Machine-learning estimates:

Formula; Space group; Case; Method; Remark; Result
Ta4W3Rh intermetallic; Pmmm; (110) face; ML-r²SCAN; -; work function 4.51 eV
SrMgZn2 intermetallic; P63/mmc; (11-20) face; ML-r²SCAN; -; work function 3.32 eV
P(010) grown on KBr(100); -; -; ML-r2SCAN+rVV10 with HSE06 band edges; -; valence offset (film less substrate) 2.07 eV
IrSbSe; P213; N on Se's site; ML-HSE; further charges may be stable; transition level above valence band (0/-1) 0.74 eV
Zn3Cd2Se2S3; Pmn21; Nd on Zn's site; ML-r2SCAN with HSE06 band edges; "further charges may be stable; 4f levels left out"; transition level above valence band (+1/0) 2.30 eV
BP(110)/Mg(0001) interface; -; -; ML-r2SCAN+rVV10; this method failed a lab check; work of separation 1.73 J/m²
lanthanum chromium zirconium nitride LaCrZr2N4; Cmcm; -; ML-GGA-PBEsol; -; shear modulus 120 GPa
sodium molybdenum oxide Na3MoO5; P42/ncm; nitrogen dopant on an oxygen site, at the defect's most favorable μ limit; ML-r2SCAN with HSE06 band edges; further charges may be stable; formation energy with Fermi level in mid gap 3.01 eV
Pd4Pt3Sn intermetallic; P4/mmm; (112) face; an ML model of the study of adsorption in HSE06+D4 (starting from r2SCAN's structures); -; adsorption energy of O by HSE06+D4 1.23 eV
ScTiGe3Bi23O43; P1; -; ML-HSEsol; -; estimated band gap 1.55 eV
CdSe(10-10) contacted by RhPb; -; -; ML-r2SCAN with HSE06 band edges; this method failed a lab check; electron barrier 0.03 eV
BaBi4O6Cl2; I4/mmm; -; ML-r2SCAN+rVV10; -; shear modulus 30.7 GPa
CrSiTeO8; P-1; -; ML-GW (G0W0@r2SCAN); -; estimated band gap 4.90 eV
K(110)/β-gallia-structured Al2O3(100) interface; -; -; ML-r2SCAN+rVV10; this method failed a lab check; work of separation 0.23 J/m²
amorphous Si–Zr–Hf–Ti–O (10 at.% Si, 9.3 at.% Zr, 8.3 at.% Hf, 5.7 at.% Ti and 66.7 at.% O); -; -; ML-r2SCAN with HSE06's shift; "a learned potential made the glass; this method failed a lab check"; estimated Tauc gap 4.51 eV
PdTe; P63/mmc; -; ML-r²SCAN; -; mean linear thermal expansion at 300 K 14.9 ppm/K
gadolinium palladium oxide Gd2Pd2O5; P42/m; (101) face; ML-r²SCAN; -; surface energy 1.42 J/m2
amorphous GeTe (atomic ratio Ge:Te = 18:82); -; -; ML-r2SCAN+D3; a learned potential made the glass; formation energy 0.09 eV/atom
Zr2O2SeS; P21; -; ML-r2SCAN+rVV10, without spin-orbit coupling, over all directions; -; electron effective mass 1.26 m_e
calcium tin telluride CaSnTe2; R-3m; -; ML-r²SCAN; without LO-TO splitting; highest zone-center phonon 182 cm-1
crystalline Ta3VN4 on amorphous Al2O3; -; -; ML-r²SCAN; a learned potential made the glass; unrelaxed work of separation 1.09 J/m²
PdFe6Ir intermetallic; P-6m2; (0001) face; ML-r²SCAN; -; surface energy 2.07 J/m2
barium scandium hafnium oxide Ba3ScHf2O9; P-3m1; (10-10) face; ML-r²SCAN; -; surface energy 1.17 J/m2
ZrGeTe; P4/nmm; -; ML-r²SCAN; -; resistivity at 300 K 20.9 μΩ cm
InGaP2(110) contacted by TiGa3; -; -; ML-r2SCAN with HSE06 band edges; this method failed a lab check; electron barrier 0.79 eV
gold gallium antimonide Au6GaSb; P4/mmm; -; ML-r²SCAN; -; bulk modulus 115 GPa
Rb2WBr4Cl2; C2/m; -; ML-HSE; -; estimated band gap 1.35 eV
cobalt fluoride CoF3; Im-3; pair of Co_F and F_Co antisite defects, charge: 0; ML-r²SCAN; -; energy to exchange two nearby atoms 6.09 eV
Rb2SnI2H2; I4/mmm; -; ML-r2SCAN+rVV10; -; hole mass 0.35 m_e
Mg3Be4Zn2S3O6; Cc; temperature: 300; ML-r2SCAN+rVV10; -; mean lattice thermal conductivity with one isotope of each element at 300 K by the Boltzmann equation in r2SCAN 13.5 W/(m K)
thulium hafnium selenide Tm2HfSe5; Pnma; antisite hafnium on the thulium sublattice; ML-r2SCAN with HSE06 band edges; "further charges may be stable; 4f levels left out"; transition level above valence band (+1/0) 1.50 eV
junction between Hg0.625Cd0.375Te and Hg0.125Cd0.875Te on a (110) MgSe0.1875Te0.8125 substrate; -; -; ML-HSE06 with spin–orbit coupling; this method failed a lab check; electron barrier from the first layer into the second 0.60 eV